Machine-learning estimates for known or invented materials

- SnNb2O6 (R3m): ML-r2SCAN with spin–orbit coupling r²SCAN energy gap with spin-orbit interaction 2.43 eV
- Co3Ga (P63/mmc): ML-DFT-r2SCAN Im ε_inter at ħω = 1.25 eV 32.5
- Cu3GeTe4 (P-43m): ML-r2SCAN+rVV10 predicted minimum direct band gap with spin-orbit coupling 0.35 eV
- Sc2Ga3Al5 (Ibam): ML-DFT-r2SCAN Fermi velocity v_F (rms) 5.48 ×10⁵ m/s